Learned estimates of DFT results for possibly hypothetical materials (not simulated directly):

[ML-r²SCAN+rVV10] film of CuPd(110) on B-terminated aluminium diboride-type ScB₂(11−21) (remark: this method failed a lab check): work of separation = 3.92 J/m²
[ML-r²SCAN+U+rVV10 and HSE06] triclinic Ce₂InGaCo₂Cl₁₂ [P-1]: electronic permittivity = 3.24